Surrogate-model predictions for real and hypothetical materials

Ba₂MoO₄ [P2₁/c] by ML-r2SCAN+U → ΔE to next CB (same spin) 0.01 eV
NiAsCl [P2₁] by ML-r2SCAN meta-GGA → ΔE to next CB (same spin) 0.05 eV